Machine-learning estimates, not calculations

| compound | method | remark | work per unit area to separate the interface into two free surfaces [J/m²] |
|---|---|---|---|
| P42/mnm MgH2(110) on Pm-3m LaAlO3(110) | ML-predicted r2SCAN+rVV10 | - | 1.46 |
| tetragonal TiSb2(101) on top of MoSi2-type OsAl2(001) | ML-predicted r2SCAN+rVV10 | this method failed a lab check: work of separation | 1.86 |